compound; symmetry; case; functional; 100 × τ_4ph⁻¹/τ_total⁻¹ for heat-carrying modes
V3YO9; Cc; evaluated at temperature T = 300 K; ML-r²SCAN; 39.2
SnMgTl2Te4; I-42m; evaluated at temperature T = 300 K; ML-r²SCAN+rVV10; 29.3
In2SiS; I-42d; at 300 K; ML-r²SCAN; 18.5
Sc4Ba4O11; P1; evaluated at temperature T = 300 K; ML-r²SCAN; 12.7
SnPd2BaSeS3; P1; evaluated at temperature T = 300 K; ML-r²SCAN+rVV10; 10.4
TcCs2I6; P6_3cm; evaluated at temperature T = 300 K; ML-r²SCAN+rVV10; 19.8
MoCuO4; P2/c; evaluated at temperature T = 300 K; ML-r²SCAN; 8.5
TiZnO3; R-3; evaluated at temperature T = 300 K; ML-r²SCAN; 10.8
NaCeS2; R-3m; at 300 K; ML-r²SCAN; 11.2
Cu2P2O7; P-1; evaluated at temperature T = 300 K; ML-r²SCAN; 22.8
TiFe3In3BaO12; R3; evaluated at temperature T = 300 K; ML-r²SCAN+U; 5.23
AlGaAsP; Cmce; at 300 K; ML-r²SCAN+rVV10; 7.2
CrLaS3; Pnma; evaluated at temperature T = 300 K; ML-r²SCAN; 4.54
InCoCsF6; P-31c; evaluated at temperature T = 300 K; ML-r²SCAN+U; 16.7
ZrCa2Ba8Sb4As4; Pmma; evaluated at temperature T = 300 K; ML-r²SCAN+rVV10; 9.6
BaCa2O3; P-3m1; at 300 K; ML-r²SCAN; 9.9
CdY2Se4; Fd-3m; evaluated at temperature T = 300 K; ML-r²SCAN+rVV10; 11.5
ScK3Si2O7; P6_3/mmc; evaluated at temperature T = 300 K; ML-r²SCAN; 20.8
Sn3Se4; Pbam; evaluated at temperature T = 300 K; ML-r²SCAN; 10.8
huntite-type YSc3B4O12; -; evaluated at temperature T = 300 K; ML-r²SCAN; 19.2
RhAl4F15; R32; evaluated at temperature T = 300 K; ML-r²SCAN+rVV10; 6.8
MnSrSeO6; P312; evaluated at temperature T = 300 K; ML-r²SCAN+U; 4.50
IrBr3; C2/m; evaluated at temperature T = 300 K; ML-r²SCAN+rVV10; 7.6
CaTiC4N4O5; R-3m; at 300 K; ML-r²SCAN; 36.1
Rh2GaFeO6; Pmmn; evaluated at temperature T = 300 K; ML-r²SCAN+U; 4.57
ScCuBaSe3; Cmcm; evaluated at temperature T = 300 K; ML-r²SCAN+rVV10; 9.5
CuHoDy2GeS7; P6_3/m; evaluated at temperature T = 300 K; ML-r²SCAN; 8.5
Ga8Mn9S20; P3m1; evaluated at temperature T = 300 K; ML-r²SCAN; 9.0
LiHfCr4GaS10; P21/m; at 300 K; ML-r²SCAN; 6.1
Nd2Si2O7; P4_12_12; evaluated at temperature T = 300 K; ML-r²SCAN; 6.5
BeCu2PoSe4; I-4; evaluated at temperature T = 300 K; ML-r²SCAN; 14.1
FePuCs12Te12S9; P2_1; evaluated at temperature T = 300 K; ML-r²SCAN; 13.3